{"compound": "a-Si₀.₅Mg₀.₄₅Ti₀.₀₅O₁.₂₈₇N₀.₁₇₅", "method": "an ML model of a learned potential", "density [g/cm³]": 2.7}
{"compound": "(001)-oriented CaSi₃ surface", "space_group": "C2/m", "method": "ML-r²SCAN+rVV10", "surface energy [J/m2]": 0.9}